Estimates for ideal, clean interfaces

* film of CoSi (110) [P2₁3] on LiI (110) [Fm3̄m]: ML-predicted r2SCAN+rVV10 (remark: this method failed a lab check: work of separation) work of separation 0.46 J/m²
* film of ZrB₂ (101̄1) [P6/mmm] on YbIn (110) [Pm3̄m]: ML-predicted r2SCAN+rVV10 work of separation 2.59 J/m²
* P63/mmc Zn(0001) on Fd-3m MgCu2(110): ML-predicted r2SCAN+rVV10 work of separation 2.39 J/m²
* film of GaP (100) [F4̄3m] on Bi₂TeO₅ (100) [Aem2]: ML-predicted r2SCAN+rVV10 work of separation 0.69 J/m²
* P6/mmm LaZn5(10-10) on Pm-3m LaSn3(111): ML-predicted r2SCAN+rVV10 work of separation 1.76 J/m²
* Cmcm HfTe5(010) on C2/c ZrMo2O8(20-1): ML-predicted r2SCAN+rVV10 (remark: this method failed a lab check: work of separation) work of separation 0.32 J/m²
* film of CuAl (112̄) [C2/m] on MoS₂ (0001) [R3m]: ML-predicted r2SCAN+rVV10 (remark: this method failed a lab check: work of separation) work of separation 0.64 J/m²
* K (110)/HfSiO₄ (101) interface: ML-predicted r2SCAN+rVV10 (remark: this method failed a lab check: a work of adhesion's change between two substrates) work of separation 0.92 J/m²